Ti3HfSi2 (Fmm2, no. 42), (131) face by ML-r2SCAN → surface formation energy 2.32 J m⁻²
Ac2YKSb2Te2 (R-3m, no. 166), (0001) face by ML-r²SCAN+rVV10 → surface formation energy 0.53 J m⁻²
LiSrCuGeTe4 (I-4), (211) surface by ML-r2SCAN → surface formation energy 0.33 J m⁻²
NbS2F2 (P-1, no. 2), (211) face by ML-r²SCAN+rVV10 → surface formation energy 0.36 J m⁻²